Properties predicted by machine learning for materials that may not exist.

C8H8N6NiS2 (100) surface (P21/c), from the bulk band edges / ML-r2SCAN+rVV10 / ionization energy: 5.40 eV
Ti2MnO6 (112) surface (P42/mnm), from the bulk band edges / ML-r2SCAN+U+rVV10 / ionization energy: 7.56 eV
ErPS (001) surface (Pnma), from the bulk band edges / ML-HSE06 (remark: 4f levels left out) / ionization energy: 5.97 eV
ZnCdS2 (Pmn21), (120) surface, from the bulk band edges / ML-HSE06 / ionization energy: 6.60 eV
Cs3Al2P3 (P21/m), (10-1) surface, from the bulk band edges / ML-HSE06 / ionization energy: 2.33 eV
Be4ON2 (0001) surface (R3m), from the bulk band edges / ML-r2SCAN / ionization energy: 5.23 eV
Co4Ag3YO12 (110) surface (Im-3), from the bulk band edges / ML-HSE06 / ionization energy: 7.40 eV
K2BiMoO8P (001) surface (Ibca), from the bulk band edges / ML-HSE06 / ionization energy: 7.32 eV
BiCuPtS3 (P212121), (010) surface, from the bulk band edges / ML-HSE06 / ionization energy: 5.69 eV
NiCsF6 (0001) surface (R-3m), from the bulk band edges / ML-HSE06 / ionization energy: 10.10 eV
Ba3Si4P6 (011) surface (P21/m), from the bulk band edges / ML-r2SCAN / ionization energy: 3.55 eV
BaGd2Si3O10 (P21/m), (100) surface, from the bulk band edges / ML-r2SCAN / ionization energy: 6.24 eV
NiSb6O16S2 (01-15) surface (R3), from the bulk band edges / ML-r2SCAN+rVV10 / ionization energy: 6.40 eV
BaAlF5 (P21), (001) surface, from the bulk band edges / ML-r2SCAN+U / ionization energy: 8.25 eV
CaRh2P4O14 (010) surface (P-1), from the bulk band edges / ML-r2SCAN / ionization energy: 6.17 eV
MoScCa2O6 (11-1) surface (P21/c), from the bulk band edges / ML-HSE06 / ionization energy: 4.47 eV